# Surrogate-model predictions for possibly hypothetical materials (not calculations)

When trigonal Dy3GeGa5O14 (P321) is calculated with ML-GW (G0W0 from r²SCAN) (remark: 4f levels left out), the predicted Eg is 6.01 eV. When amorphous Ge30Te46Se17Ga7 is calculated with ML-DFT-r2SCAN (remark: a learned potential made the glass), the static relative permittivity εr is 21.1. When the Ba2ZnSb2 (011)/BaO2 (001) heterojunction is calculated with ML-r²SCAN+rVV10 with HSE06 band edges, the barrier height for holes going from Ba2ZnSb2 to BaO2 is 2.65 eV. When a-Te54P41W5 is calculated with ML-r²SCAN+rVV10 (remark: a learned potential made the glass), the formation energy per atom (E_form) is 0.14 eV atom⁻¹. When monoclinic Be12Sn3Ge3P16 (P2_1) is calculated with ML-DFT-r2SCAN, the effective hole mass is 0.43 m_e. We ran ML-DFT-r2SCAN on a (100)-oriented surface of cubic ScHf (Pm-3m) and found that its specific surface energy is 1.41 J m-2. We ran ML-r²SCAN+rVV10 on monoclinic H7C11OF (Pc) and found that its E_form is -0.16 eV atom⁻¹. When the Al0.5625Ga0.4375P0.6875Sb0.3125/Al0.1875In0.8125As heterojunction, (110) orientation, at the in-plane lattice constant of InP is calculated with ML-HSE06 + spin-orbit coupling (remark: this method failed a lab check), the barrier height for electrons going from Al0.5625Ga0.4375P0.6875Sb0.3125 to In0.8125Al0.1875As is -0.47 eV.